ML-DFT-r2SCAN gives Ti2Ca5O9(110) in P42/mnm, no. 136 a surface energy of 1.0 J/m².

ML-DFT-r2SCAN predicts that Mg4RuO6 in R-3c has a predicted band gap of 0.4 eV.

ML-DFT-r2SCAN gives InPtY in Pnma, no. 62 a shear modulus of 30 GPa.

ML-r2SCAN, quasi-harmonic to first order predicts that Co6Ca2Ba in Pna21, no. 33 has a mean linear thermal expansion at 300 K by r2SCAN of 16 10⁻⁶/K.

ML-r2SCAN+rVV10 gives amorphous Cu52Ga48 oxynitride with 35% N (remark: a learned potential made the glass) a density of 5.3 g/cm³.

ML-r2SCAN+rVV10 predicts that a neutral vacancy on the calcium sublattice in CaSr2Se3 in P-3m1, no. 164 (Ca-rich chemical potentials) has a formation energy of 7.5 eV.

ML-DFT-r2SCAN gives CdZnAs4O12 in P-31m, no. 162 a hole mass of 3 m_e.

ML-DFT-r2SCAN predicts that amorphous Au58Sr42 oxynitride with 8% N (remark: a learned potential made the glass) has a formation energy of -1.7 eV/atom.

ML-r2SCAN+rVV10 with HSE06 band edges gives Sb(0001) in contact with Sr-terminated SrZrO3(010) an electron barrier of 3.3 eV.

ML-DFT-r2SCAN gives Ca4N2BrF in P-1 a shear modulus of 37 GPa.

ML-DFT-r2SCAN gives TlRh2As2(100) in Amm2, no. 38 a surface energy of 0.3 J/m².

ML-DFT-r2SCAN predicts that the GaN(0001)/Zr3Si2 interface has an interface energy of 0.0 J/m².

ML-r2SCAN with HSE06 band edges predicts that the Si(111)/Pt7Cu interface, with segregated Be (remark: this method failed a lab check) has an electron barrier of 0.7 eV.

ML-r2SCAN+rVV10 predicts that Ti5Rb2Cs3N15O50 in P21, no. 4 has a bulk modulus of 18 GPa.

ML-r2SCAN with hybrid band edges predicts that amorphous Mg0.8Sr0.2O1 on monolayer WS2 (remark: a learned potential made the glass; this method failed a lab check) has an electron barrier of 3.0 eV.

ML-r2SCAN+rVV10 predicts that tetragonal HfO2(101) on top of SnO2(101) (remark: this method failed a lab check) has a work of separation of 2.6 J/m².

ML-DFT-r2SCAN predicts that Co2Ca3Ge4 in C2/m, no. 12 has a mean linear thermal expansion at 300 K of 14 ppm/K.

ML-r2SCAN+rVV10 predicts that Ac2SiAt2 in Cc, no. 9 has an electron effective mass of 0.5 electron masses.

ML-r2SCAN+rVV10 predicts that Re(0001) in contact with InTaO4(010) (remark: this method failed a lab check) has a work of separation of 1.8 J/m².

ML-r2SCAN with HSE06's shift predicts that melt-quenched amorphous Se-Nb-Te-As (35 at.% Nb, 21 at.% Te and 6 at.% As, balance Se) (remark: a learned potential made the glass; this method failed a lab check) has a predicted Tauc gap of 1.6 eV.

ML-DFT-HSE06 gives CuRh2O4H in P-1, no. 2 a predicted band gap of 2.2 eV.

ML-DFT-r2SCAN predicts that ZrNb on a-ZrO2, interfacial oxygen 7 nm⁻² (remark: a learned potential made the glass) has a unrelaxed work of separation of 3.3 J/m².

ML-r2SCAN+rVV10 with HSE06 band edges predicts that Pm-3n Cr3Si(111) on Fm-3m CaF2(111) (remark: this method failed a lab check) has an electron barrier of 2.6 eV.

ML-DFT-HSE06 predicts that WMn2NiO6 in R3, no. 146 has a predicted band gap of 3.0 eV.